Machine-learning estimates, not calculations

monoclinic HfO2 (P21/c), first-neighbour pair formed by a single Fe atom replacing Hf and substitutional Nb on the Hf site
functional: ML-estimated HSE06
remark: shallow levels aren't counted
transition level below conduction band (-1/-2): 1.4 eV

θ-Al2O3 (C2/m), nearest-neighbour pair of Nb substituting for Al and a single Ge atom replacing Al
functional: ML-estimated HSE06
binding energy when E_F lies at mid-gap: -0.42 eV